Estimates, from a fitted model

# ML-estimated bandgap [electron volts]; ML-estimated enthalpy of formation ΔH_f [eV/at.]
Rb2SnCl0.9Br5.1 (space group Fm-3m, no. 225) | 3.0 -1.5
CuAl0.1Ga0.9Te2 | 1.4 -0.37
Pr3Al5O12 | 5.7 -3.6
In1.7Cu0.72Se2.28 | 1.2 -0.53
Sr0.94Y0.06O | 5.6 -3.1
Gd4Mg4Zr4Ta2O23 | 4.8 -3.5
Cu2Zn0.6Cd0.4GeS4 | 2.1 -0.55
NaTaSe0.08O2.92 | 3.6 -2.8
LaSnO3 | 2.5 -2.8
Ca0.9La0.1SnO3 | 4.6 -2.7
Na2ZnSnSe4 | 2.0 -0.9
FeAl3 | 0.28 -0.28
Ag2Al2GeSe6 | 2.2 -0.63
Sr4BiSO | 1.4 -1.9
KS4Ag | 2.2 -0.46
Mo0.9S0.1O3 | 2.9 -1.9
TaBe2N3 (space group P63mc) | 2.6 -1.2
B2Pt2S7 | 1.5 -0.43
Zn0.99Hg0.01O | 3.1 -1.8
AsK0.98O5Rb0.02Ti (space group Pna21) | 3.2 -2.4
Rb2SiAs2 | 1.6 -0.54
Pr2GaGe2AsO11 | 4.5 -2.5
Mo0.96P0.04O3 | 2.7 -1.9
Ba1.754Hg0.01H2.529I (space group P-3m1) | 3.0 -1.1
Rb4.7Cs0.3K6B11O22 | 5.7 -2.5
Eu1.83Ta10.5Nb4.5O32 | 0.27 -3.0
Al5S8Cu | 2.9 -1.2
CsV5SO12 | 1.2 -2.4
W4S3O5 | 1.8 -1.6
HoMnO2.95Se0.05 | 1.5 -3.0
Al0.2NiS2.8 | 0.8 -0.47
EuLi2BaSnS5 | 2.2 -1.7